Values estimated by a neural network for materials that may not exist:

* GaP–InAlAs (56.25% In) heterointerface, strained to In<sub>0.375</sub>Al<sub>0.625</sub>As (110): ML-HSE06 + spin-orbit coupling (remark: this method failed a lab check) hole barrier from the first layer into the second 0.0 eV
* InAs0.125P0.875/GaAs on InP(001): ML-HSE06 + spin-orbit coupling (remark: this method failed a lab check) hole barrier from the first layer into the second -0.5 eV
* ZnCdSe (56.25% Zn)–In<sub>0.8125</sub>Ga<sub>0.1875</sub>As<sub>0.25</sub>P<sub>0.75</sub> heterointerface, strained to InP (001): ML-HSE06 + spin-orbit coupling (remark: this method failed a lab check) hole barrier from the first layer into the second -0.5 eV
* Al0.8125Ga0.1875N/In0.25Al0.75N on Al0.75Ga0.25N(10−10): ML-HSE06 + spin-orbit coupling (remark: this method failed a lab check) hole barrier from the first layer into the second -0.5 eV
* GaAs–Hg<sub>0.25</sub>Cd<sub>0.75</sub>S<sub>0.8125</sub>Te<sub>0.1875</sub> heterointerface, strained to GaAs<sub>0.8125</sub>P<sub>0.1875</sub> (001): ML-HSE06 + spin-orbit coupling (remark: this method failed a lab check) hole barrier from the first layer into the second 0.5 eV
* In<sub>0.5</sub>Al<sub>0.125</sub>Ga<sub>0.375</sub>As–MgSSe (37.5% Se) heterointerface, strained to In<sub>0.6875</sub>Ga<sub>0.3125</sub>As (001): ML-HSE06 + spin-orbit coupling (remark: this method failed a lab check) hole barrier from the first layer into the second 1.9 eV
* In<sub>0.25</sub>Ga<sub>0.75</sub>As<sub>0.1875</sub>P<sub>0.8125</sub>–InAs heterointerface, strained to In<sub>0.3125</sub>Ga<sub>0.6875</sub>Sb (001): ML-HSE06 + spin-orbit coupling (remark: this method failed a lab check) hole barrier from the first layer into the second 0.2 eV
* Hg<sub>0.5625</sub>Cd<sub>0.3125</sub>Mg<sub>0.125</sub>S<sub>0.375</sub>Se<sub>0.625</sub>–MgSSe (93.75% Se) heterointerface, strained to InP (110): ML-HSE06 + spin-orbit coupling (remark: this method failed a lab check) hole barrier from the first layer into the second 1.0 eV
* Cd<sub>0.1875</sub>Mg<sub>0.8125</sub>S<sub>0.5</sub>Te<sub>0.5</sub>–GaPSb (87.5% Sb) heterointerface, strained to InP (001): ML-HSE06 + spin-orbit coupling (remark: this method failed a lab check) hole barrier from the first layer into the second -1.5 eV
* AlSb–AlAsSb (87.5% Sb) heterointerface, strained to GaSb (001): ML-HSE06 + spin-orbit coupling (remark: this method failed a lab check) hole barrier from the first layer into the second 0.1 eV
* In0.375Al0.625P/GaAs0.8125P0.1875 on GaAs(001): ML-HSE06 + spin-orbit coupling (remark: this method failed a lab check) hole barrier from the first layer into the second -0.7 eV
* In0.375Al0.1875Ga0.4375As/In0.125Al0.625Ga0.25As0.5Sb0.5 on InP(001): ML-HSE06 + spin-orbit coupling (remark: this method failed a lab check) hole barrier from the first layer into the second -0.2 eV
* AlGaSb (37.5% Al)–CdMgS (68.75% Cd) heterointerface, strained to CdS<sub>0.125</sub>Te<sub>0.875</sub> (001): ML-HSE06 + spin-orbit coupling (remark: this method failed a lab check) hole barrier from the first layer into the second 1.7 eV
* GaAs–GaAsSb (68.75% Sb) heterointerface, strained to InP (001): ML-HSE06 + spin-orbit coupling (remark: this method failed a lab check) hole barrier from the first layer into the second -0.4 eV
* CdTe–In<sub>0.875</sub>Al<sub>0.0625</sub>Ga<sub>0.0625</sub>Sb heterointerface, strained to CdTe (110): ML-HSE06 + spin-orbit coupling (remark: this method failed a lab check) hole barrier from the first layer into the second -0.7 eV
* ZnCdSe (37.5% Zn)–Al<sub>0.3125</sub>Ga<sub>0.6875</sub>P<sub>0.125</sub>Sb<sub>0.875</sub> heterointerface, strained to InAs (001): ML-HSE06 + spin-orbit coupling (remark: this method failed a lab check) hole barrier from the first layer into the second -1.2 eV
* InAlAs (43.75% In)–InGaSb (6.25% In) heterointerface, strained to InP (001): ML-HSE06 + spin-orbit coupling (remark: this method failed a lab check) hole barrier from the first layer into the second -1.2 eV
* In0.8125Ga0.1875P/Zn0.8125Cd0.1875S0.75Se0.25 on GaAs0.875Sb0.125(001): ML-HSE06 + spin-orbit coupling (remark: this method failed a lab check) hole barrier from the first layer into the second 0.7 eV
* Al0.3125Ga0.6875As/InAs0.25P0.75 on GaAs(001): ML-HSE06 + spin-orbit coupling (remark: this method failed a lab check) hole barrier from the first layer into the second -0.1 eV
* InGaP (25% In)–In<sub>0.0625</sub>Al<sub>0.3125</sub>Ga<sub>0.625</sub>As heterointerface, strained to In<sub>0.4375</sub>Ga<sub>0.5625</sub>P (001): ML-HSE06 + spin-orbit coupling (remark: this method failed a lab check) hole barrier from the first layer into the second -0.3 eV
* Mg0.25Zn0.75O/Mg0.1875Zn0.8125O on ZnO(10−10): ML-HSE06 + spin-orbit coupling (remark: this method failed a lab check) hole barrier from the first layer into the second 0.0 eV
* GaAsP (43.75% P)–Hg<sub>0.375</sub>Zn<sub>0.4375</sub>Cd<sub>0.1875</sub>S heterointerface, strained to InP (001): ML-HSE06 + spin-orbit coupling (remark: this method failed a lab check) hole barrier from the first layer into the second 0.9 eV
* InGaAs (56.25% In)–ZnSeTe (68.75% Te) heterointerface, strained to GaSb (110): ML-HSE06 + spin-orbit coupling (remark: this method failed a lab check) hole barrier from the first layer into the second 0.3 eV
* Al0.4375Ga0.5625As0.4375Sb0.5625/In0.1875Al0.8125As0.6875Sb0.3125 on GaSb(001): ML-HSE06 + spin-orbit coupling (remark: this method failed a lab check) hole barrier from the first layer into the second 0.3 eV
* In0.4375Al0.5625P0.625Sb0.375/In0.5Ga0.5As on InP(110): ML-HSE06 + spin-orbit coupling (remark: this method failed a lab check) hole barrier from the first layer into the second 0.0 eV
* MgSeTe (87.5% Te)–CdSTe (87.5% Te) heterointerface, strained to CdTe (001): ML-HSE06 + spin-orbit coupling (remark: this method failed a lab check) hole barrier from the first layer into the second -0.6 eV
* AlGaSb (6.25% Al)–In<sub>0.75</sub>Al<sub>0.25</sub>As<sub>0.4375</sub>Sb<sub>0.5625</sub> heterointerface, strained to InAs (001): ML-HSE06 + spin-orbit coupling (remark: this method failed a lab check) hole barrier from the first layer into the second 0.2 eV
* InAsP (50% P)–InAlSb (37.5% In) heterointerface, strained to InP (001): ML-HSE06 + spin-orbit coupling (remark: this method failed a lab check) hole barrier from the first layer into the second -0.9 eV
* CdSeTe (50% Te)–HgCdTe (68.75% Hg) heterointerface, strained to CdTe (001): ML-HSE06 + spin-orbit coupling (remark: this method failed a lab check) hole barrier from the first layer into the second -0.5 eV
* GaPSb (31.25% Sb)–SiSn (12.5% Sn) heterointerface, strained to Al<sub>0.9375</sub>Ga<sub>0.0625</sub>P<sub>0.75</sub>Sb<sub>0.25</sub> (110): ML-HSE06 + spin-orbit coupling (remark: this method failed a lab check) hole barrier from the first layer into the second 0.0 eV
* HgZnS (50% Hg)–Al<sub>0.375</sub>Ga<sub>0.625</sub>P<sub>0.6875</sub>Sb<sub>0.3125</sub> heterointerface, strained to GaAs (110): ML-HSE06 + spin-orbit coupling (remark: this method failed a lab check) hole barrier from the first layer into the second -1.1 eV
* In<sub>0.5625</sub>Ga<sub>0.4375</sub>As<sub>0.875</sub>P<sub>0.125</sub>–In<sub>0.6875</sub>Al<sub>0.3125</sub>As<sub>0.5</sub>P<sub>0.5</sub> heterointerface, strained to InP (110): ML-HSE06 + spin-orbit coupling (remark: this method failed a lab check) hole barrier from the first layer into the second 0.3 eV